# Neural-network predictions for materials that may not exist

Within ML-RPBE, a (2-1-12)-oriented surface of ZrGa4Pd4 (P312, No. 149) is found to have a RPBE-calculated hydrogen adsorption energy ΔE_H* of -0.18 eV.

A (10-10)-oriented surface of LuPtAl (P-62m, No. 189) was studied in ML-RPBE, where its RPBE-calculated adsorption energy E_ads for CH3 equals 0.27 eV.

A (001)-oriented surface of Sr2MgRh4P3 (P-4m2, No. 115) was studied in ML-RPBE, where its RPBE-calculated oxygen adsorption energy ΔE_O* equals -0.82 eV.

Within an ML model of the study of adsorption in HSE06+D4 (starting from r2SCAN's structures), a (0001)-oriented surface of Ta5V2Zn2C6 (R-3m, No. 166) is found to have an adsorption energy ΔE_Cl calculated with HSE06+D4 of -1.29 eV.